Estimates only: a machine-learned model predicted what each named method would give, and no value below is a calculation or measurement. Some random noise has been added.

For a layer of TiAl(101) on a substrate of ZrO₂(210) (polar orthorhombic hafnia type) with 6.0 atoms/nm² of chlorine sandwiched between them (remark: this method failed a lab check: a work of adhesion's change between two substrates), surrogate r2SCAN+rVV10 gives the relaxed separation work as about 0.4 J m-2.
For the nearest-neighbour pair of the Sb_Mo substitutional defect and an extra vanadium atom on the monolayer in 1L-MoTe₂ (remark: all defects neutral), the defect-pair binding energy at the surrogate HSE06 level of theory is about 2.0 eV.
The surrogate HSE06 functional places the binding energy (positive if they attract) (between neutral defects) for Ge_{Ca}–Pt_{Ca} in cubic CaF2 at about 1.8 eV.
Estimated E_b for neutral defects (isolated defects minus complex) for a defect pair of O-site S and Mg-site Cr in MgO (surrogate HSE06): about 0.11 eV.
